Neural-network predictions for possibly hypothetical materials:

Formula & Space group & System & Theory & Result \\
\hline
NiScHfN(1 1 0) surface & P4/mmm, #123 & - & ML-RPBE & RPBE E$_{ad}$(CH$_3$) 0.20 eV \\
Pd$_2$N(1 1 0) surface & Pnnm, #58 & - & an ML model of the study of adsorption in HSE06+D4 (starting from r2SCAN's structures) & E$_{ads}$(Cl) from HSE06+D4 -0.91 eV \\
InRh$_5$Mg$_4$(10$\bar{1}$7) surface & R$\bar{3}$m, #166 & - & ML-r2SCAN & r²SCAN adsorption energy of CH$_3$ 0.35 eV \\
InSc$_2$Se(01$\bar{1}$5) surface & R3m, #160 & - & ML-RPBE & DFT (RPBE) adsorption energy for H* -0.59 eV \\
Sc2AuSi & Amm2 & (001) surface & an ML model of the study of adsorption in HSE06 (starting from r2SCAN's structures) & HSE06 ΔE$_{ads}$(H) -0.40 eV \\
AgIr$_2$Ba$_6$(0001) surface & P$\bar{3}$1m, #162 & - & an ML model of the study of adsorption in HSE06+D4 (starting from r2SCAN's structures) & E$_{ads}$(O) from HSE06+D4 -1.56 eV \\
Pr$_6$LaSr$_2$N$_9$(0 1 0) surface & C2/c, #15 & - & an ML model of the study of adsorption in HSE06+D4 (starting from r2SCAN's structures) & E$_{ads}$(H) from HSE06+D4 -1.51 eV \\
AgMgSc(11$\bar{2}$1) surface & P$\bar{6}$2m, #189 & - & ML-BEEF-vdW, on RPBE's structures & O adsorption energy (BEEF-vdW) -3.23 eV \\
RhCoHfMg(1 1 1) surface & P4mm, #99 & - & ML-r2SCAN & r²SCAN adsorption energy of NH$_3$ -1.15 eV \\
La8Al7InNi7Pt & P-1 & (120) surface & an ML model of the study of adsorption in HSE06+D4 (starting from r2SCAN's structures) & E$_{ads}$(H) from HSE06+D4 -0.95 eV \\
V$_5$MnN$_3$(1 0 $\bar{1}$) surface & Cm, #8 & - & ML-r2SCAN & r²SCAN ΔE$_{ads}$(H) -0.85 eV \\
SiP & P-62c & (10-14) surface & an ML model of the study of adsorption in HSE06 (starting from r2SCAN's structures) & HSE06 ΔE$_{ads}$(H) -0.32 eV \\